ML-DFT (r2SCAN) gives amorphous Co0.78Ta0.1P0.12 (remark: a learned potential made the glass) a mean coordination of 12.3.

ML-r2SCAN+rVV10 predicts that BaSr2Ni2Ge4 (space group C2/m) has an isochoric specific heat at 298 K of 0.299 J/(g K).

ML-r2SCAN+rVV10 predicts that C11H7Cl3N2O (space group #2) has an elastic constant (C66) of 7.0 GPa.

ML-DFT (r2SCAN) gives IrPdTeS4 (space group #74) an interband ε2 (1.5 eV) of 12.4.